Values estimated by a neural network for known or invented materials (not first-principles results):

* Fr2ThF6 (space group P2_1/m): ML-r2SCAN E_form -3.80 eV/atom
* MgCoRhGa (space group F-43m): ML-PBEsol E_form -0.39 eV/atom